ML estimates for materials that may not exist.

Formula & Symmetry & Method & Energy of hydrogen adsorption with the revised Perdew–Burke–Ernzerhof (RPBE) functional [eV] \\
\hline
aluminium phosphide(101̄0) & P6̄m2 & ML-RPBE & 0.43 \\